Neural-network predictions for possibly hypothetical materials (not first-principles results):

With ML-r2SCAN+rVV10, we obtain for Cs3OI (Pm-3m) (at 300 K) a median lifetime of the phonons responsible for heat conduction of 2.6 ps.
With ML-r2SCAN+rVV10, we obtain for K6Zr2TiCl18 (Fm-3m) (at 300 K) a median lifetime of the phonons responsible for heat conduction of 2.0 ps.
With ML-r2SCAN+U, we obtain for BaCuOsO6 (No. 149) (at 300 K) a median lifetime of the phonons responsible for heat conduction of 7 ps.
Calculations on Sc2Te2Se (No. 194) (at 300 K) with ML-r2SCAN yield a median lifetime of the phonons responsible for heat conduction of 16 ps.